Machine-learned estimates follow: all values approximate what the named method would give, and none is a calculation or measurement. Some random noise has been added.

Our estimated HSE06 estimate of the binding energy for one Sr atom in place of a host Mg atom next to Sb at a site normally held by O in MgO (Fm-3m) (remark: all defects neutral) is about -0.33 eV.
The estimated HSE06 prediction for the binding energy of one Cl atom in place of a host O atom next to one Sr atom in place of a host Al atom in θ-Al2O3 (remark: all defects neutral) is 5.7 eV.
If estimated r2SCAN is used for a single Na interstitial placed at the Zr2Si-on-Ge(001) interface (remark: an idealized interface), the resulting interfacial dopant segregation energy is -1.4 eV.
Q: What is the estimated HSE06 defect-pair binding energy for a complex of Cl substituting for O and an extra vanadium atom between lattice sites at nearest-neighbour separation in Al2O3 (R-3c) (remark: all defects neutral)? A: about -1.2 eV.
Modelling Ge on the Si sublattice as a nearest neighbour of an extra Co atom between lattice sites in Si with estimated HSE06, one finds that the binding energy (neutral pair relative to its separate neutral parts, positive if bound) is about 0.30 eV.
If estimated r2SCAN is used for a single S atom replacing Si at an interface site in the Pt2Si (ThH2 type)/Si(110) stack (remark: an idealized interface), the resulting dopant segregation energy is -2.0 eV.
Within the estimated r2SCAN approximation, the relaxed work of separation (impurity left on the energetically preferred surface) for the Nb(110)/MoO2(010) (tugarinovite structure) junction incorporating B at a dose of 1.3e15 cm^-2 (remark: not checked against measurements) takes the value 1.7 J/m2.
For a defect pair in silicon with an extra Co atom between lattice sites next to an extra Nb atom between lattice sites, the pairing energy (isolated neutral defects minus neutral pair, positive if bound) at the estimated HSE06 level of theory is 1.3 eV.
For the nearest-neighbour configuration of Ga on the Si sublattice and one Co atom in place of a host Si atom in SiGe, the estimated HSE06 pair binding strength (energy by which the neutral pair lies below its separate neutral constituents) is 0.14 eV.
Density functional theory with estimated r2SCAN puts the work of separation after relaxation for a film of Co(0001) on Ti-ended PbTiO3(100) (tetragonal perovskite structure) with an amount of Mn equivalent to 0.58 ML at the interface (remark: not checked against measurements) at 2.2 J/m².
For the relaxed separation work for a film of Ir(111) on ruthenium diboride-type RuB2(110) with C at a dose of 3.0e14 cm^-2 at the interface (remark: this method has passed no lab check, and failed one on pairs that react), the estimated r2SCAN+rVV10 value is 3.6 J/m².
